## triclinic Rb2PbO2 (110) surface (P-1)
ML-r²SCAN+rVV10 results
ionization potential: 3.27 eV

## Sb2TeSe2 (0001) covered by TiSi (210)
ML-r²SCAN+rVV10 with HSE06 band edges results
remark: this method failed a lab check
electron barrier: -0.25 eV